Q: What does ML-r²SCAN give for TiIn6Mo in P63/mmc?
A: The vibrational contribution to the free energy at 100 K is 15 meV atom⁻¹.

Q: What does ML-r²SCAN give for In3YN4 in P2/c?
A: The vibrational contribution to the free energy at 100 K is 52 meV atom⁻¹.

Q: What does ML-r2SCAN+U give for MnNiTl2O6 in R-3?
A: The vibrational contribution to the free energy at 100 K is 58 meV atom⁻¹.

Q: What does ML-r²SCAN give for Ta2Sc4C3S3 in C2/c?
A: The vibrational contribution to the free energy at 100 K is 56 meV atom⁻¹.

Task: estimate the ML-r²SCAN result for Ba7AlB6Se18 in R-3.
Answer: vibrational contribution to the free energy at 100 K 31 meV atom⁻¹

Task: estimate the ML-r2SCAN+U+rVV10 result for Fe2UK2Cs2I12 in C2.
Answer: vibrational contribution to the free energy at 100 K -1 meV atom⁻¹

Q: What does ML-r²SCAN give for PbCaGeO4 in P212121?
A: The vibrational contribution to the free energy at 100 K is 56 meV atom⁻¹.

Task: estimate the ML-r2SCAN+rVV10 result for RaSeF in C2/m.
Answer: vibrational contribution to the free energy at 100 K 18 meV atom⁻¹